Machine-learning estimates for materials that may not exist

compound & symmetry & case & method & result \\
\hline
(201)-oriented Ru$_{3}$Pa$_{2}$ surface & P4/mbm & - & ML-DFT-r2SCAN & adsorption energy of COOH by r2SCAN -2.27 eV \\
W3Rh & Pm-3n & (100) surface & ML-RPBE & adsorption energy of H by RPBE -0.66 eV \\